Surrogate-model predictions

Formula	System	Method	Binding energy at E_F = the host's own trapped hole's level [eV]
monoclinic HfO2	Nb on Hf's site next to W on Hf's site	surrogate HSE06	-0.23